In place of calculations or measurements, all entries below give a machine-learned model's estimate of what the named method would yield. Some random noise has been added.

Density functional theory with estimated r2SCAN puts the work of separation for a film of Al(111) on AlN(10-10) (wurtzite structure) with 8.1e14 N atoms per square centimetre at the interface (remark: not checked against measurements) at about 2.15 J/m².
In the case of one Zr atom in an interstitial position at the boundary between SiGe(110) and a film of V (remark: an idealized interface), the bulk-to-interface transfer energy (dopant energy at the best interface site minus that in the semiconductor) from estimated r2SCAN is about -3.2 eV.
With exchange and correlation described by estimated r2SCAN, the best-site segregation energy for an interface between YGe (CrB type) and Si(111) containing interstitial Ta (remark: an idealized interface) is -0.9 eV.
System: the nearest-neighbour configuration of Li on the Al sublattice and a single Li interstitial in wurtzite AlN; functional: estimated HSE06; pair binding strength (energy by which the neutral pair lies below its separate neutral constituents): 5.0 eV.
With the estimated r2SCAN+rVV10 functional, the relaxed adhesion energy (work per area to split the interface, minimized over which surface keeps the impurity) for Cd(0001) on B-ended HfB2(0001) (aluminium diboride structure) with Al at a dose of 5.9e14 cm^-2 between them (remark: this method has passed no lab check, and failed one on pairs that react) works out to 2.1 J/m2.
Using estimated r2SCAN+rVV10, we find that the interfacial work of separation (both surfaces relaxed, impurity retained by the one that binds it more strongly) for In(101) deposited over F at 10.6 atoms per nm² on BaF2(111) (fluorite structure) (remark: this method failed a lab check: a work of adhesion's change between two substrates) is about 0.7 J/m2.
When the nearest-neighbour configuration of Y on the Ge sublattice and a single Na atom replacing Ge in germanium is treated with estimated HSE06, the neutral-pair binding energy (positive when the pair is more stable than its separate neutral parts) is 3.0 eV.
The estimated HSE06 data give the pairwise binding energy for a single Co interstitial and Hf at an interstitial site on neighbouring sites in InP (remark: all defects neutral) as 1.4 eV.
Estimated r2SCAN predicts the interfacial work of separation for W(110) on MnP-type PtSi(111) with 9.0 atoms/nm² of O where the two meet (remark: not checked against measurements) to be about 1.1 J/m².
Estimated complex binding energy (sum of the two neutral formation energies minus that of the neutral pair) for the 1NN complex of N substituting for O with the Hf_Ga substitutional defect in β-Ga2O3 (estimated HSE06): 2.3 eV.
Estimated HSE06 neutral binding energy (referenced to the two isolated neutral defects, positive if pairing is favoured) for Mn at a site normally held by Ga next to C substituting for P in GaP (F-43m): 0.4 eV.
The defect-pair binding energy (all species neutral, positive for attraction) that estimated HSE06 assigns to the 1NN complex of the Zr-on-W substitution with Au substituting for W in WS2 (P63/mmc) is 0.89 eV.
The entry for an interstitial N atom placed at the YC2-on-Si(110) interface (remark: an idealized interface) records the estimated r2SCAN dopant segregation energy (best interface site relative to the semiconductor interior, negative if the interface is preferred) as -1.73 eV.
Estimated HSE06 predicts the pair binding strength (energy by which the neutral pair lies below its separate neutral constituents) for a vacancy as a nearest neighbour of the Zn interstitial in germanium to be about 4.0 eV.
When Mg on a host lattice site at the plane of contact between Sn (white tin) and Si(111) (remark: an idealized interface) is treated with estimated r2SCAN, the segregation energy (final minus initial energy as the dopant leaves the semiconductor interior for the best interface site) is -1.5 eV.
Based on estimated HSE06, the stepwise interstitial binding energy for silicon containing Na at an interstitial site attached to the vacancy-dopant cluster In2V (remark: all defects neutral) is estimated at 1.6 eV.
For Y(0001) on MgO(001) (rock salt structure) with 4.0e14 S atoms per square centimetre where the two meet (remark: this method failed a lab check: a work of adhesion's change between two substrates), estimated r2SCAN+rVV10 gives the film-substrate work of separation (including relaxation, with the impurity remaining on the surface where it is more stable) as about 0.5 J/m2.
